Estimated by a model fitted to DFT

At the ML-predicted r2SCAN+rVV10 level, the Bi2O2Se(103) [I4/mmm]/Ag2BaS2(0001) [P-3m1] interface shows a work of separation of 0.76 J/m².
According to ML-predicted r2SCAN+rVV10, the Mg3Sb2(10-11) [P-3m1]/BeAl2O4(100) [Pnma] interface has a work of separation of 2.02 J/m².